## β-Al0.5Ga1.5O3/β-Al1.25In0.25Ga0.5O3 on β-Al0.25Ga1.75O3(010)
an ML model of a dielectric-dependent hybrid+SOC results
remark: this method failed a lab check
conduction band step from β-Al0.5Ga1.5O3 to β-Al1.25In0.25Ga0.5O3: 0.25 eV

## barium stannate/BaZrxHf1−xO3 (x = 0.75) interface, (001) orientation, at the in-plane lattice constant of Ba0.5Pb0.5SnO3
an ML model of a dielectric-dependent hybrid+SOC results
remark: this method failed a lab check
conduction band step from BaSnO3 to BaZr0.75Hf0.25O3: 2.43 eV

## lead titanate/BaxCa1−xTiO3 (x = 0.5) interface, (001) orientation, at the in-plane lattice constant of PbTiO3
an ML model of a dielectric-dependent hybrid+SOC results
remark: this method failed a lab check
conduction band step from PbTiO3 to Ba0.5Ca0.5TiO3: 0.00 eV

## β-Al0.25In0.5Ga1.25O3/β-Al1.25In0.25Ga0.5O3 interface, (010) orientation, at the in-plane lattice constant of β-Al0.75In0.5Ga0.75O3
an ML model of a dielectric-dependent hybrid+SOC results
remark: this method failed a lab check
conduction band step from β-Al0.25In0.5Ga1.25O3 to β-Al1.25In0.25Ga0.5O3: 0.95 eV